{"compound": "Ti3Co2Si4", "space_group": "C2/m", "method": "ML-r²SCAN", "plasma frequency [eV]": 2.28}
{"compound": "Y₂CuZn₇", "space_group": "P3m1, No. 156", "method": "ML-r²SCAN", "plasma frequency [eV]": 4.62}
{"compound": "ZrMnAu₂", "space_group": "Fm-3m, No. 225", "method": "ML-r²SCAN", "plasma frequency [eV]": 5.01}
{"compound": "Sr₃LaCu₈Sn₆Au₂", "space_group": "R3m, No. 160", "method": "ML-r²SCAN", "plasma frequency [eV]": 4.06}